Compound; Space group; Case; Theory; Remark; Result
interface of Mg0.5Cd0.5Te with CdTe, strained to Hg0.625Zn0.375Te (001); -; -; ML-HSE06 with spin–orbit coupling; this method failed a lab check; hole barrier from the first layer into the second -0.37 eV
ErIn3As2P2; Cc, #9; (010) face; ML-RPBE; -; adsorption energy of H by RPBE 0.11 eV